Surrogate-model predictions

When W (110) bonded to MoO3 (100) is calculated with surrogate r2SCAN+rVV10 (remark: this method failed a lab check: a work of adhesion's change between two substrates), the ideal work of separation is 2.04 J m⁻².

When rock-salt NaH (100) on a tetragonal K2PdCl4 (001) substrate is calculated with surrogate r2SCAN+rVV10, the ideal work of separation is 0.26 J m⁻².

We ran surrogate r2SCAN+rVV10 on palmierite-type Sr3V2O8 (0001) on an α-B6O (0001) substrate and found that its ideal work of separation is 1.78 J m⁻².

We ran surrogate r2SCAN+rVV10 on rhombohedral CaCN2 (01-12) on a cubic KHgF3 (110) substrate and found that its ideal work of separation is 1.11 J m⁻².

We ran surrogate r2SCAN+rVV10 on Au(001) on Nb2O5(111) (B-type pentoxide structure) (remark: this method failed a lab check: a work of adhesion's change between two substrates) and found that its ideal work of separation is 0.57 J m⁻².

When hexagonal TiSe (10-10) on a D022 NbGa3 (001) substrate is calculated with surrogate r2SCAN+rVV10, the ideal work of separation is 1.51 J m⁻².

When tetragonal ZrH2 (112) on a monoclinic LaVO4 (001) substrate is calculated with surrogate r2SCAN+rVV10 (remark: this method failed a lab check: work of separation), the ideal work of separation is 1.54 J m⁻².

When cubic Co2MnGa (110) on a fcc Co (110) substrate is calculated with surrogate r2SCAN+rVV10, the ideal work of separation is 4.55 J m⁻².

We ran surrogate r2SCAN+rVV10 on hexagonal Hf5Al3N (10-11) on a bcc W (111) substrate and found that its ideal work of separation is 4.51 J m⁻².

We ran surrogate r2SCAN+rVV10 on I-42d AgInSe2(110) on I4/mmm CsAuCl3(112) and found that its ideal work of separation is 0.32 J m⁻².

We ran surrogate r2SCAN+rVV10 on Fm-3m Pt(110) on P4/mmm CuAu(001) and found that its ideal work of separation is 4.1 J m⁻².

When cubic SrTl (110) on an A-type Nd2O3 (01-11) substrate is calculated with surrogate r2SCAN+rVV10 (remark: this method failed a lab check: work of separation), the ideal work of separation is 0.9 J m⁻².

When 1:2 ordered perovskite Ba3MgNb2O9 (01-11) on a rutile CoF2 (100) substrate is calculated with surrogate r2SCAN+rVV10, the ideal work of separation is 0.76 J m⁻².

When Pm-3n W(100) on Pm-3m LuPd(110) is calculated with surrogate r2SCAN+rVV10, the ideal work of separation is 3.79 J m⁻².

When CaCu5-type ThIr5 (11-21) on a cubic C (111) substrate is calculated with surrogate r2SCAN+rVV10 (remark: this method failed a lab check: work of separation), the ideal work of separation is 4.75 J m⁻².

We ran surrogate r2SCAN+rVV10 on P63/mmc WSe2(0001) on R-3m KBiS2(11-20) and found that its ideal work of separation is 0.33 J m⁻².

We ran surrogate r2SCAN+rVV10 on Fm-3m GdSb(100) on P63/mmc Hf(10-10) and found that its ideal work of separation is 2.72 J m⁻².

We ran surrogate r2SCAN+rVV10 on tetragonal CuAl2 (101) on a cubic HfC (100) substrate and found that its ideal work of separation is 2.44 J m⁻².

When tetragonal PbTiO3 (100) on an orthorhombic Sb2S3 (101) substrate is calculated with surrogate r2SCAN+rVV10, the ideal work of separation is 0.5 J m⁻².

We ran surrogate r2SCAN+rVV10 on Pnma Ir3Si4(100) on Pnma ZrPtGe(100) and found that its ideal work of separation is 4.09 J m⁻².

When P-62m Pd2Si(11-21) on I-42d CuGaTe2(110) is calculated with surrogate r2SCAN+rVV10 (remark: this method failed a lab check: work of separation), the ideal work of separation is 1.16 J m⁻².

We ran surrogate r2SCAN+rVV10 on trigonal ZrSe2 (0001) on a cubic Cs2PbCl6 (111) substrate and found that its ideal work of separation is 0.22 J m⁻².

We ran surrogate r2SCAN+rVV10 on P3112 V6C5(0001) on P63/mmc AlTi4N3(0001) and found that its ideal work of separation is 6.65 J m⁻².

When Al3Sc (111) bonded to Nb2O5 (100) is calculated with surrogate r2SCAN+rVV10 (remark: this method failed a lab check: a work of adhesion's change between two substrates), the ideal work of separation is 1.51 J m⁻².